Surrogate-model predictions

{"compound": "4H-SiC", "system": "interstitial vanadium atom complexed with gold incorporated on the carbon sublattice", "method": "ML-hybrid DFT (HSE06)", "pair binding energy (> 0 is attractive) for Au_C⁻¹ + vanadium_i⁰ -> (Au_C–vanadium_i)⁻¹ [eV]": 2.68}
{"compound": "diamond-cubic Ge", "space_group": "Fd-3m", "system": "interstitial Cu next to interstitial O", "method": "surrogate hybrid DFT (HSE06)", "pair binding energy (> 0 is attractive) for Cu_i⁺¹ + O_i⁰ -> (Cu_i–O_i)⁺¹ [eV]": 0.25}
{"compound": "zinc-blende CdTe", "space_group": "F-43m", "system": "As on Te's site next to F on Te's site", "method": "ML-estimated hybrid DFT (HSE06)", "pair binding energy (> 0 is attractive) for As_Te⁺¹ + F_Te⁺¹ -> (As_Te–F_Te)⁺² [eV]": 0.2}
{"compound": "m-HfO2", "system": "nickel-nitrogen pair (Ni_i–N_O)", "method": "ML-predicted hybrid DFT (HSE06)", "pair binding energy (> 0 is attractive) for N_O⁻¹ + Ni_i⁻² -> (N_O–Ni_i)⁻³ [eV]": -0.04}
{"compound": "zinc-blende SiGe", "space_group": "F-43m", "system": "F on Si's site next to P on Si's site, an ordered alloy", "method": "ML-predicted hybrid DFT (HSE06)", "pair binding energy (> 0 is attractive) for F_Si⁻¹ + P_Si⁺¹ -> (F_Si–P_Si)⁰ [eV]": 0.8}
{"compound": "zinc-blende InP", "system": "phosphorus-lithium pair (P_In–Li_In)", "method": "surrogate hybrid DFT (HSE06)", "pair binding energy (> 0 is attractive) for Li_In⁻¹ + P_In⁺² -> (Li_In–P_In)⁺¹ [eV]": 0.92}
{"compound": "h-BN", "space_group": "P63/mmc", "system": "In on B's site next to Y on B's site", "method": "ML-hybrid DFT (HSE06)", "pair binding energy (> 0 is attractive) for In_B⁻² + Y_B⁰ -> (In_B–Y_B)⁻² [eV]": 0.97}
{"compound": "theta-Al2O3", "space_group": "C2/m", "system": "nickel-fluorine pair (Ni_i–F_O)", "method": "surrogate hybrid DFT (HSE06)", "pair binding energy (> 0 is attractive) for Fermi level in the middle of the gap [eV]": -0.02}
{"compound": "diamond cubic Si", "space_group": "Fd-3m", "system": "Ge on Si's site next to interstitial Mn", "method": "surrogate hybrid DFT (HSE06)", "pair binding energy (> 0 is attractive) for Fermi level in the middle of the gap [eV]": 0.05}
{"compound": "wurtzite GaN", "system": "nitrogen-gallium pair (N_i–Ga_i)", "method": "surrogate hybrid DFT (HSE06)", "pair binding energy (> 0 is attractive) for neutral pair from neutral constituents [eV]": 3.03}
{"compound": "InGaZnO4", "space_group": "P2/m", "system": "Sc on In's site next to a vacancy of O, an ordered alloy", "method": "estimated hybrid DFT (HSE06)", "pair binding energy (> 0 is attractive) for Sc_In⁰ + Va_O⁺² -> (Sc_In–Va_O)⁺² [eV]": 0.01}
{"compound": "wurtzite AlN", "space_group": "P63mc", "system": "As on N's site next to Si on Al's site", "method": "surrogate hybrid DFT (HSE06)", "pair binding energy (> 0 is attractive) for Fermi level in the middle of the gap [eV]": 0.35}
{"compound": "zinc-blende GaAs", "system": "chlorine-carbon pair (Cl_As–C_As)", "method": "ML-predicted hybrid DFT (HSE06)", "pair binding energy (> 0 is attractive) for neutral pair from neutral constituents [eV]": 1.43}
{"compound": "HfZrO4", "space_group": "Pc", "system": "Ga on Zr's site next to Li on Zr's site, an ordered alloy", "method": "surrogate hybrid DFT (HSE06)", "pair binding energy (> 0 is attractive) for Ga_Zr⁻¹ + Li_Zr⁻¹ -> (Ga_Zr–Li_Zr)⁻² [eV]": 0.57}
{"compound": "zircon (ZrSiO4)", "system": "tantalum-scandium pair (Ta_Zr–Sc_Si)", "method": "estimated hybrid DFT (HSE06)", "pair binding energy (> 0 is attractive) for Sc_Si⁻¹ + Ta_Zr⁻¹ -> (Sc_Si–Ta_Zr)⁻² [eV]": 0.04}
{"compound": "m-ZrO2", "system": "tin-lithium pair (Sn_Zr–Li_Zr)", "method": "ML-hybrid DFT (HSE06)", "pair binding energy (> 0 is attractive) for Li_Zr⁻³ + Sn_Zr⁻² -> (Li_Zr–Sn_Zr)⁻⁵ [eV]": -0.68}
{"compound": "c-BAs", "system": "zirconium-zirconium pair (Zr_B–Zr_B)", "method": "estimated hybrid DFT (HSE06)", "pair binding energy (> 0 is attractive) for Zr_B⁺¹ + Zr_B⁺¹ + 2 e⁻ -> (Zr_B–Zr_B)⁰ [eV]": -0.1}
{"compound": "alpha-quartz SiO2", "system": "iron-copper pair (Fe_i–Cu_Si)", "method": "ML-predicted hybrid DFT (HSE06)", "pair binding energy (> 0 is attractive) for Cu_Si⁻² + Fe_i⁰ -> (Cu_Si–Fe_i)⁻² [eV]": 3.15}
{"compound": "beta-Si3N4", "system": "calcium-aluminum pair (Ca_Si–Al_Si)", "method": "surrogate hybrid DFT (HSE06)", "pair binding energy (> 0 is attractive) for Al_Si⁰ + Ca_Si⁺¹ -> (Al_Si–Ca_Si)⁺¹ [eV]": 0.78}
{"compound": "zinc-blende AlAs", "space_group": "F-43m", "system": "manganese-titanium pair (Mn_i–Ti_Al)", "method": "ML-hybrid DFT (HSE06)", "pair binding energy (> 0 is attractive) for neutral pair from neutral constituents [eV]": 0.67}
{"compound": "rutile SnO2", "space_group": "P4_2/mnm", "system": "beryllium-tellurium pair (Be_i–Te_O)", "method": "ML-hybrid DFT (HSE06)", "pair binding energy (> 0 is attractive) for Te_O⁰ + Be_i⁺² -> (Te_O–Be_i)⁺² [eV]": 0.3}
{"compound": "2H-MoS2", "space_group": "P63/mmc", "system": "Be on Mo's site next to interstitial Mo", "method": "surrogate hybrid DFT (HSE06)", "pair binding energy (> 0 is attractive) for Be_Mo⁻¹ + Mo_i⁺² -> (Be_Mo–Mo_i)⁺¹ [eV]": 2.33}
{"compound": "Si2N2O", "space_group": "Cmc21", "system": "I on N's site next to P on Si's site", "method": "ML-estimated hybrid DFT (HSE06)", "pair binding energy (> 0 is attractive) for Fermi level in the middle of the gap [eV]": 1.02}
{"compound": "rutile GeO2", "system": "lithium-fluorine pair (Li_Ge–F_O)", "method": "ML-predicted hybrid DFT (HSE06)", "pair binding energy (> 0 is attractive) for neutral pair from neutral constituents [eV]": 4.32}
{"compound": "monoclinic Ga2O3", "system": "tungsten-antimony pair (W_Ga–Sb_Ga)", "method": "estimated hybrid DFT (HSE06)", "pair binding energy (> 0 is attractive) for Sb_Ga⁺² + W_Ga⁺² -> (Sb_Ga–W_Ga)⁺⁴ [eV]": -1.31}
{"compound": "sphalerite ZnTe", "system": "cobalt-magnesium pair (Co_i–Mg_Zn)", "method": "ML-estimated hybrid DFT (HSE06)", "pair binding energy (> 0 is attractive) for neutral pair from neutral constituents [eV]": 0.12}
{"compound": "tetragonal SrTiO3", "system": "tungsten-hafnium pair (W_Sr–Hf_Sr)", "method": "estimated hybrid DFT (HSE06)", "pair binding energy (> 0 is attractive) for Fermi level in the middle of the gap [eV]": 0.06}
{"compound": "rhombohedral LaAlO3", "system": "antimony-cadmium pair (Sb_Al–Cd_Al)", "method": "ML-estimated hybrid DFT (HSE06)", "pair binding energy (> 0 is attractive) for neutral pair from neutral constituents [eV]": 3.19}
{"compound": "zinc-blende ZnSe", "space_group": "F-43m", "system": "indium-calcium pair (In_Zn–Ca_Zn)", "method": "surrogate hybrid DFT (HSE06)", "pair binding energy (> 0 is attractive) for Ca_Zn⁰ + In_Zn⁺¹ -> (Ca_Zn–In_Zn)⁺¹ [eV]": 0.04}